Predictions of a model fitted to DFT for real and hypothetical materials (not calculations):

Formula; Space group; Functional; Remark; Result
AlN/In0.375Al0.625N on Al0.1875Ga0.8125N(10−10); -; ML-HSE06 with spin–orbit coupling; this method failed a lab check; barrier height for holes going from the first layer to the second layer -0.7 eV
Np3BiTl2O12; C2/m; ML-r²SCAN+U; -; formation energy per atom -2.3 eV per atom
NiLa3Te3; C2/m; ML-r²SCAN; -; formation energy per atom -1.5 eV per atom
ScNi2Ga in contact with Si(110); -; ML-r²SCAN; -; specific interface energy γ_i -0.1 J/m^2